Task: estimate the ML-r²SCAN result for TiY2O5 (space group Pnma) (at 300 kelvin).
Answer: isotopically pure lattice thermal conductivity 8.0 W m⁻¹ K⁻¹

Q: What does ML-r2SCAN+rVV10 with HSE06 band edges give for antisite phosphorus on the manganese sublattice in BeMnCaP2 (space group P2_1/m) (remark: further charges may be stable)?
A: The (0/-) level relative to the valence band maximum is 0.97 eV.

Task: estimate the ML-r2SCANh result for SF7B (space group F23).
Answer: static ε_r 4.24

Q: What does ML-r2SCAN, quasi-harmonic to first order give for Be3Ca4Si3O13 (space group P-43n)?
A: The average linear CTE at room temperature (r2SCAN) is 5.8 ×10⁻⁶ K⁻¹.

Task: estimate the ML-r2SCAN+rVV10 result for Ta0.62Al0.26Hf0.12O2.18 glass (remark: a learned potential made the glass).
Answer: modulus of elasticity in tension 103 GPa

Task: estimate the ML-r2SCAN+rVV10 result for a neutral Pa vacancy in PaSbSe (space group C2/m) (Pa-rich).
Answer: energy of formation 2.73 eV

Task: estimate the ML-r2SCAN+rVV10 result for NiAl(110) on LiNbO3(11−20) (lithium niobate structure) (remark: this method failed a lab check).
Answer: interfacial work of separation 1.09 J m-2

Task: estimate the ML-r2SCAN+rVV10 result for Mo2TaRbSe6 (space group P-62m).
Answer: rigidity modulus 22.7 GPa